Neural-network predictions for possibly hypothetical materials (not calculations):

ML-r2SCAN+rVV10 predicts that amorphous hafnium scandium oxynitride (Hf0.69Sc0.31O1.632N0.142) (remark: a learned potential made the glass) has a formation energy of -3.59 eV/atom.

ML-r2SCAN+rVV10 predicts that amorphous Sn0.43Zr0.24Nb0.22Ga0.11O2.06 (remark: a learned potential made the glass) has a formation energy of -2.50 eV/atom.

ML-r2SCAN+rVV10 predicts that amorphous Cr13Te84Se3 (remark: a learned potential made the glass) has a formation energy of 0.02 eV/atom.

ML-r2SCAN+rVV10 predicts that amorphous As34In9S57 (remark: a learned potential made the glass) has a formation energy of -0.17 eV/atom.

ML-r²SCAN gives amorphous Co0.69B0.23Cr0.08 (remark: a learned potential made the glass) a formation energy of 0.05 eV/atom.

ML-r2SCAN+rVV10 predicts that amorphous Y (density 3.674 g/cm³) (remark: a learned potential made the glass) has a formation energy of 0.14 eV/atom.

ML-r²SCAN predicts that amorphous Ni80B13P7 (remark: a learned potential made the glass) has a formation energy of -0.11 eV/atom.

ML-r2SCAN+rVV10 gives amorphous Zn0.52La0.48O1.24 (remark: a learned potential made the glass) a formation energy of -2.67 eV/atom.